Machine-learning estimates, not calculations

According to ML-r²SCAN+rVV10, rubidium chloride (110)/gadolinium niobate (110) has a work of interfacial separation of 0.81 J/m².
According to ML-r²SCAN+rVV10, scandium monogermanide (001)/silver(110) has a work of interfacial separation of 1.68 J/m².